PbB4O7 (Pmn21), at 300 K
functional: ML-r2SCAN
lattice thermal diffusivity (D_lat): 3.6 mm²/s

Co4Ni3Fe2 (C2/m)
functional: ML-r2SCAN
largest local spin moment inside an integration sphere: 2.9 μ_B

TiV4Se5S3 (P6_3mc)
functional: ML-r2SCAN+rVV10
magnetic polarization J: 0.02 T

Co2ZnGa (Fm-3m)
functional: ML-r2SCAN
absorptive part of the interband relative permittivity at 5 eV: 8.2